Q: What does ML-r2SCAN give for Zn<sub>2</sub>GeTe<sub>4</sub> (I-4, No. 82)?
A: The valence-band hole effective mass is 0.4 m_0.

Q: What does ML-r2SCAN+rVV10 give for RbScVBr<sub>6</sub> (P-31c, No. 163)?
A: The valence-band hole effective mass is 35 m_0.

Q: What does ML-r2SCAN+rVV10 give for BiInS<sub>3</sub> (Ama2, No. 40)?
A: The valence-band hole effective mass is 1.1 m_0.

Q: What does ML-r2SCAN+U give for K<sub>2</sub>Zn(BiO<sub>4</sub>)<sub>2</sub> (P-3, No. 147)?
A: The valence-band hole effective mass is 11 m_0.

Task: estimate the ML-r2SCAN+rVV10 result for HgC<sub>8</sub>O<sub>2</sub>N<sub>2</sub>H<sub>10</sub>I<sub>2</sub> (P-1, No. 2).
Answer: valence-band hole effective mass 2.5 m_0

Q: What does ML-r2SCAN+rVV10, averaged at 300 K give for Lu<sub>3</sub>Mg<sub>2</sub>ScTe<sub>2</sub>S<sub>6</sub> (P2<sub>1</sub>/c, No. 14)?
A: The average hole effective mass is 0.6 m_0.

Task: estimate the ML-r2SCAN result for CaRu(GaO3)2 (R-3).
Answer: valence-band hole effective mass 5 m_0

Q: What does ML-r2SCAN give for Mg<sub>2</sub>RhCr<sub>3</sub>O<sub>8</sub> (R-3m, No. 166)?
A: The valence-band hole effective mass is 6 m_0.

Q: What does ML-r2SCAN+U+rVV10 give for chlormanganokalite (potassium hexachloromanganate(II))?
A: The valence-band hole effective mass is 13 m_0.

Task: estimate the ML-r2SCAN result for Na<sub>2</sub>TiTl<sub>4</sub>SnF<sub>14</sub> (P-1, No. 2).
Answer: valence-band hole effective mass 4 m_0

Q: What does ML-r2SCAN give for HV<sub>3</sub>O<sub>8</sub> (C2/m, No. 12)?
A: The valence-band hole effective mass is 4 m_0.

Task: estimate the ML-r2SCAN result for LiEr2(SO4)2F3 (Pbcn).
Answer: valence-band hole effective mass 12 m_0